Estimated by a model fitted to DFT

| Crystal | System | Method | Remark | Result |
|---|---|---|---|---|
| HfO2 | Ru_int [+1], polar orthorhombic | surrogate r2SCAN | - | activation energy for migration 2.53 eV |
| α-Al2O3 | Te-on-O substitution as a nearest neighbour of As occupying one O site | surrogate HSE06 | - | energy lowering upon pairing, As_O(-1) + Te_O(0) → As_O–Te_O(-1) 0.57 eV |
| monoclinic ZrO2 | nearest-neighbour configuration of substitutional Li on the Zr site and Ge substituting for Zr | ML-predicted HSE06 | - | binding energy of the 0 complex 0.75 eV |
| β-Ga2O3 | complex of substitutional Sr on the Ga sublattice and the Ga vacancy | estimated HSE06 | shallow levels aren't counted | ε(-2/-3) above the valence band maximum 2.51 eV |